compound; symmetry; theory; distance to the next valence band of its spin [eV]
Ag2MoF8; P-1; ML-r2SCAN+rVV10; 0.079
F16H20Cl2CuN4O10; P-1; ML-r2SCAN+rVV10; 0.901
Co2Ti3NbP6O24; R3; ML-r2SCAN+U; 0.142
W3CrO5F14; P1; ML-r2SCAN+rVV10; 0.024
Ni2GaCr3O8; R-3m; ML-r2SCAN+U; 0.006
FeMn2LiO6; C2/m; ML-r2SCAN+U; 0.464
Ni2V(PO4)3; R3m; ML-r2SCAN+U; 0.005
NbCrF6; I4/mmm; ML-r2SCAN+U; 0.594
MnCr(PO4)2; Cc; ML-r2SCAN+U; 0.115
Mn2CeO6; P-31m; ML-r2SCAN+U; 0.023
OsCa2F8; C2/m; ML-r2SCAN+U; 0.658
Mn3MgCoO8; C2/m; ML-r2SCAN+U; 0.621
InFeKF6; C2/c; ML-r2SCAN+U; 0.001
CrSr2AgCl8; P21/c; ML-r2SCAN+U; 0.003
NiCo2Mn3(PO4)6; P1; ML-r2SCAN+U; 0.154
CoCaP2O7; P21/c; ML-r2SCAN+U; 0.000